To the reader: each result here is what a machine-learned model estimates the named functional would give, not a calculation or measurement. Some random noise has been added.

Going by ML-estimated r2SCAN, the segregation energy (dopant energy at the best interface site minus that inside the semiconductor) for the Au interstitial at the interface of amorphous Si0.9Ge0.1O2 on Si(001) (remark: an idealized interface; a learned potential made the glass) should be about -1.75 eV.
If you need the segregation energy (best interface site versus semiconductor bulk, negative values favour pile-up) for the Cr interstitial located at the Si(001)/HfGe2 boundary (remark: an idealized interface), ML-estimated r2SCAN gives -1.8 eV.
For interstitial F at the buried interface of GdSi-covered SiGe(001) (remark: an idealized interface), the dopant segregation energy (positive if the dopant prefers the semiconductor interior to every interface site) expected from ML-estimated r2SCAN is -3.2 eV.
The value we adopt for the ML-estimated r2SCAN minimum segregation energy (interface minus semiconductor interior, at the most favourable site) of interstitial B at the boundary between SiGe(001) and a film of Sc (hcp) (remark: an idealized interface) is -3.19 eV.
The bulk-to-interface segregation energy for Cr (bcc) on Ge(001) with a single Ni interstitial at the interface (remark: an idealized interface), according to ML-estimated r2SCAN, is about -2.2 eV.
System: C on the Si sublattice located at the Si(001)/amorphous Ta0.7La0.3O2.2 boundary (remark: an idealized interface; a learned potential made the glass); functional: ML-estimated r2SCAN; segregation energy per atom (most stable interface position minus a position inside the semiconductor): -1.0 eV.
For reference, the ML-estimated r2SCAN interface segregation energy for Ni at an interstitial site at an interface site in the Er/Si(110) stack (remark: an idealized interface) is -1.8 eV.
